amorphous As18Ga7Te65Se10 by ML-r2SCAN+D3 (remark: a learned potential made the glass) -> energy of formation per atom 0.02 eV per atom
glassy (TiO2)0.78(Y2O3)0.22 by ML-DFT (r2SCAN) (remark: a learned potential made the glass) -> energy of formation per atom -3.09 eV per atom
glassy Si0.93Mg0.07O1.526N0.269 by ML-DFT (r2SCAN) (remark: a learned potential made the glass) -> energy of formation per atom -2.57 eV per atom
glassy (SiO2)0.746(Al2O3)0.183(MgO)0.071 by ML-DFT (r2SCAN) (remark: a learned potential made the glass) -> energy of formation per atom -2.96 eV per atom
glassy (MgO)0.675(Y2O3)0.325 by ML-DFT (r2SCAN) (remark: a learned potential made the glass) -> energy of formation per atom -3.17 eV per atom
glassy (SiO2)0.482(Al2O3)0.176(SrO)0.341 by ML-DFT (r2SCAN) (remark: a learned potential made the glass) -> energy of formation per atom -3.14 eV per atom
glassy Si0.42Sr0.34Y0.24O1.362N0.118 by ML-DFT (r2SCAN) (remark: a learned potential made the glass) -> energy of formation per atom -3.15 eV per atom
glassy Si0.75Al0.16Y0.09O1.557N0.212 by ML-DFT (r2SCAN) (remark: a learned potential made the glass) -> energy of formation per atom -2.75 eV per atom
amorphous Ge22Sb21Se27S30 by ML-r2SCAN+D3 (remark: a learned potential made the glass) -> energy of formation per atom -0.18 eV per atom
glassy Ga22Ge12S66 (at.%) by ML-r2SCAN+D3 (remark: a learned potential made the glass) -> energy of formation per atom -0.45 eV per atom
glassy Ge16Sb24Te46S14 (at.%) by ML-r2SCAN+D3 (remark: a learned potential made the glass) -> energy of formation per atom -0.03 eV per atom
glassy Ta0.37Y0.33Si0.3O1.01N0.673 by ML-DFT (r2SCAN) (remark: a learned potential made the glass) -> energy of formation per atom -2.41 eV per atom
amorphous Si61Sr25Al14 oxynitride with 11% N by ML-DFT (r2SCAN) (remark: a learned potential made the glass) -> energy of formation per atom -2.85 eV per atom
amorphous Sb88Sr12 oxynitride with 19% N by ML-DFT (r2SCAN) (remark: a learned potential made the glass) -> energy of formation per atom -1.57 eV per atom
amorphous Ni60Si40 oxynitride with 39% N by ML-DFT (r2SCAN) (remark: a learned potential made the glass) -> energy of formation per atom -1.73 eV per atom
glassy Ge29As35Se29S7 (at.%) by ML-r2SCAN+D3 (remark: a learned potential made the glass) -> energy of formation per atom -0.04 eV per atom
amorphous Ge13Si14Ga5Te68 by ML-r2SCAN+D3 (remark: a learned potential made the glass) -> energy of formation per atom 0.01 eV per atom
glassy Si13As20Te48Se19 (at.%) by ML-r2SCAN+D3 (remark: a learned potential made the glass) -> energy of formation per atom 0.00 eV per atom
glassy Si0.6Sr0.36Ti0.04O1.055N0.39 by ML-DFT (r2SCAN) (remark: a learned potential made the glass) -> energy of formation per atom -2.57 eV per atom
glassy Si0.51Sc0.49O1.627N0.086 by ML-DFT (r2SCAN) (remark: a learned potential made the glass) -> energy of formation per atom -3.17 eV per atom
glassy Si0.78Mg0.22O1.145N0.423 by ML-DFT (r2SCAN) (remark: a learned potential made the glass) -> energy of formation per atom -2.34 eV per atom
amorphous Al57La26Si13Ti4 oxide by ML-DFT (r2SCAN) (remark: a learned potential made the glass) -> energy of formation per atom -3.30 eV per atom
glassy As27Se32S41 (at.%) by ML-r2SCAN+D3 (remark: a learned potential made the glass) -> energy of formation per atom 0.01 eV per atom
glassy (SiO2)0.726(Al2O3)0.242(La2O3)0.032 by ML-DFT (r2SCAN) (remark: a learned potential made the glass) -> energy of formation per atom -3.02 eV per atom